## rhombohedral Rh2Ga3Si in R3m, #160
ML-r2SCAN meta-GGA results
bulk modulus K: 145 GPa

## rhombohedral NiScF6 in R-3, #148
ML-r2SCAN+U results
electron effective mass: 14.7 m_0